Surrogate-model predictions

monoclinic hafnium oxide, complex formed by a fluorine-for-oxygen substitution and copper at an interstitial site (F_O–Cuᵢ); surrogate HSE06; binding energy (positive if they attract) (between neutral defects): 1.45 eV
α-quartz SiO2 [P3221], C on O's site next to interstitial C; ML-predicted HSE06 (remark: shallow levels aren't counted); transition level above valence band (0/-1): 5.88 eV
wurtzite aluminum nitride, complex formed by a magnesium-for-aluminum substitution and a tellurium-for-nitrogen substitution (Mg_Al–Te_N); ML-predicted HSE06; binding energy (positive if they attract) (Mg_Al(-1) + Te_N(+1) → Mg_Al–Te_N(0)): 0.86 eV
diamond cubic Si [Fd-3m], Ag on Si's site next to interstitial F; ML-HSE06; binding energy (positive if they attract) (Fermi level at mid-gap): 0.89 eV
4H-SiC [P63mc], Br on Si's site next to vanadium (V, which isn't a vacancy) on C's site; estimated HSE06 (remark: shallow levels aren't counted); transition level above valence band (+2/+1): 1.38 eV
alpha-alumina [R3̄c, rhombohedral], complex formed by a nickel-for-aluminum substitution and copper at an interstitial site (Ni_Al–Cuᵢ); ML-estimated HSE06 (remark: shallow levels aren't counted); transition level below conduction band (+1/0): 4.84 eV
ZrO2 [P42/nmc], Mg migration by the vacancy mechanism, tetragonal, on Zr's site, paired with a vacancy of Zr, charge -6; ML-predicted HSE06; migration barrier: 2.6 eV
indium oxide [Ia3̄, cubic], diffusion of interstitial iron, bixbyite, singly positive; ML-predicted HSE06; migration barrier: 0.57 eV
wurtzite gallium nitride [P6₃mc, hexagonal], complex formed by a niobium-for-gallium substitution and vanadium at an interstitial site; surrogate HSE06; binding energy (positive if they attract) (between neutral defects): 1.18 eV